ML-DFT-PBEsol predicts that the (10-12) facet of TmHfGa2 (R-3m, No. 166) has a γ_surf of 1.52 J m-2.

ML-DFT-r2SCAN gives YIn2 (Cmmm, No. 65) an E_f of -0.57 eV/atom.

ML-DFT-r2SCAN predicts that Ti6MnGa7Cu4Mo3 (Cmmm) has a Drude plasma frequency of 2.31 eV.

ML-r2SCAN+rVV10 gives Rb6Li3CoB2Se9 (P-42m) a conduction-band effective mass of 6.3 m_e.

ML-HSE06 with spin–orbit coupling predicts that Zn0.4375Cd0.5625Se/In0.3125Al0.6875As on InP(001) (remark: this method failed a lab check) has a conduction band discontinuity ΔEc (positive if higher in In0.3125Al0.6875As) of 0.67 eV.

ML-DFT-HSE06 predicts that Ni on Ga's site in Ga3AlN4 (Pm) (remark: further charges may be stable) has a charge-state transition level (0/-1) referenced to the VBM of 1.75 eV.

an ML model of a dielectric-dependent hybrid with spin–orbit coupling gives the CaxPb1−xSnO3 (x = 0.5)/BaTiO3 heterojunction on a (001) KNbO3 substrate (remark: this method failed a lab check) a valence band discontinuity ΔEv (positive if higher in Ca0.5Pb0.5SnO3) of 0.46 eV.

ML-DFT-r2SCAN predicts that Au3Si on top of a-HfO2 (remark: a learned potential made the glass) has a work of separation with slabs frozen at the interface geometry of 1.36 J m-2.

ML-DFT-r2SCAN gives RbSO3F (Pnma) an E_f of -1.95 eV/atom.

ML-r2SCAN+U and HSE06 predicts that InNi5RhO8 (C2/c) has an ε_inf of 5.08.

ML-DFT-HSE06 predicts that the (001) facet of SbPO5 (P2_12_12_1, No. 19) (from the bulk band edges) has an IP of 10.83 eV.

ML-DFT-r2SCAN gives TiAl7Zn7Ga14Co3 (Pmmm, No. 47) an elastic shear modulus of 48.4 GPa.

ML-r2SCAN with HSE06 band edges gives a V3B2/CdTe(001) Schottky junction (remark: this method failed a lab check) an electron barrier height of 0.36 eV.

ML-DFT-r2SCAN predicts that amorphous Al67S33 oxynitride with 24% N (remark: a learned potential made the glass) has an εs of 8.0.

ML-DFT-r2SCAN predicts that LuScCu4 (F-43m, No. 216) has an elastic shear modulus of 46.6 GPa.

ML-r2SCAN+rVV10 predicts that a neutral La-site vacancy (V_La) in La2NiSi3 (C222_1, No. 20) (La-rich growth conditions) has a ΔEf of 4.67 eV.